AlP (110) with a ScB$_{12}$ overlayer | ML-r2SCAN with HSE06 band edges (remark: this method failed a lab check) | electron barrier: 0.44 eV
Ir1 Nb1 Os1 Zn1 [F$\bar{4}$3m] | ML-r2SCAN | predicted band gap: 0.00 eV
ScNbO$_{4}$ (110)/ScTaO$_{4}$ (010) stack | ML-r2SCAN+rVV10 with HSE06 band edges | valence offset (film less substrate): 0.16 eV
Fe8 La7 Os7 Si14 [C2/m] | ML-r2SCAN | plasma frequency: 1.31 eV
Au(001) on La2SiO5(−101) (X1 oxyorthosilicate structure) | ML-r2SCAN+rVV10 with HSE06 band edges | electron barrier: 3.55 eV
a-Nb$_{15}$Ga$_{71}$Se$_{14}$ | ML-r2SCAN with HSE06's shift (remark: a learned potential made the glass; this method failed a lab check) | predicted Tauc gap: 1.63 eV
(331) Cs1 N2 Nb1 surface [Fd$\bar{3}$m] | ML-r2SCAN+rVV10 | surface energy: 1.50 J/m2
Ca2 F7 Y1 [P2$_{1}$/c] | ML-r2SCAN | mean electron effective mass: 1.04 m_e